Surrogate-model predictions

## HZO in Pc, Ag–H complex (Ag_Zr–H_i), ordered alloy phase
ML-predicted HSE06 results
remark: shallow levels aren't counted
acceptor ionization energy (0/-): 1.4 eV

## polar orthorhombic hafnium oxide in Pca21, Cu–Si complex (CuHf–SiHf)
surrogate HSE06 results
remark: shallow levels aren't counted
(-/2-) charge transition level above the VBM: 1.98 eV

## 4H-silicon carbide, As–O complex (As_C–O_i)
estimated HSE06 results
remark: shallow levels aren't counted
(+/-) charge transition level above the VBM: 1.96 eV

## monoclinic gallium oxide, vacancy–C complex (v_Ga–C_i)
estimated HSE06 results
remark: shallow levels aren't counted
(2+/+) charge transition level above the VBM: 1.32 eV